Machine-learning estimates, not calculations

When the F_N-V_N pair in wurtzite GaN is calculated with ML-predicted HSE06 (remark: shallow levels aren't counted), the ε(0/-1) referenced to the valence band edge is 3.15 eV.